Surrogate-model predictions for possibly hypothetical materials

tetragonal Tm$_2$Pd$_2$In(201) surface (space group P4/mbm) / ML-RPBE / CH$_3$ adsorption energy (RPBE): 0.6 eV
Ti2NbV (space group F-43m) / ML-r²SCAN / estimated energy gap: 0.0 eV